Calculated results with some random noise added

According to approximate hybrid DFT (HSE06), a complex of vanadium replacing silicon and a carbon vacancy defect in 4H-SiC has a (2+/+) defect level above the top of the valence band of 0.43 eV.

According to approximate hybrid DFT (HSE06), the fluorine–hafnium complex (F_{O}–Hf_{Al}) in theta-Al₂O₃ has a (-/2-) defect level above the top of the valence band of 6.25 eV.

At the approximate hybrid DFT (HSE06) level, the fluorine–magnesium complex (F_{O}–Mg_{Hf}) in o-HfO₂ in Pca2₁, orthorhombic shows a (-/3-) defect level above the top of the valence band of 6.07 eV.

According to approximate hybrid DFT (HSE06), the carbon–hydrogen complex (C_{Ga}–Hᵢ) in wurtzite GaN has a (2+/0) defect level above the top of the valence band of 2.27 eV.

According to approximate hybrid DFT (HSE06), the tin–sodium complex (Sn_{Si}–Naᵢ) in α-quartz SiO₂ (remark: the host may rearrange around Sn_Si–Na_i(-1)) has an acceptor ionization energy (0/-) of 4.61 eV.

According to approximate hybrid DFT (HSE06), Y on Al's site next to a vacancy of Al in wurtzite AlN in P63mc (remark: Y_Al–v_Al(+1) can rearrange into a lower defect; Y_Al–v_Al can rearrange into a lower defect; the host may rearrange around Y_Al–v_Al(+1)) has a (+/0) defect level above the top of the valence band of 0.81 eV.

According to approximate hybrid DFT (HSE06), the nitrogen–vacancy complex (N_{Si}–Vac_{Si}) in Si-I has a (+/0) defect level above the top of the valence band of 0.59 eV.

At the approximate hybrid DFT (HSE06) level, the sulfur–vacancy complex (S_{As}–Vac_{As}) in CuAu-type In₀.₅Ga₀.₅As (alloy with ordered site occupancy) shows a (2+/0) defect level above the top of the valence band of 0.59 eV.

At the approximate hybrid DFT (HSE06) level, Si on Al's site next to a vacancy of O in rhombohedral LaAlO3 in R-3c shows a (2+/+) defect level above the top of the valence band of 3.63 eV.

At the approximate hybrid DFT (HSE06) level, the vacancy–vacancy complex (Vac_{O}–Vac_{Si}) in hafnon (HfSiO₄) (remark: v_O–v_Si(+2) can rearrange into a lower defect; the host may rearrange around v_O–v_Si(+2); the host may rearrange around v_O–v_Si(+1); v_O–v_Si can rearrange into a lower defect) shows a (2+/+) defect level above the top of the valence band of 1.29 eV.